# Properties predicted by machine learning for possibly hypothetical materials

Calculations on monoclinic Sr2Sb2O2S3 (C2/m) with ML-r2SCAN+rVV10 yield an estimated E_g^dir of 1.30 eV. With ML-r²SCAN, we obtain for tetragonal MoTiN (P4/nmm) an energy of the lowest plasmon mode of 13.0 eV. Calculations on rhombohedral InKSe2 (R-3m) with ML-r2SCAN and HSE06 yield a highest longitudinal-optic (LO) polar mode frequency of 212 cm-1. Calculations on orthorhombic Ga5Ru6Hf (Cmmm) with ML-r²SCAN yield a reflectivity at 550 nm of 38.6 %.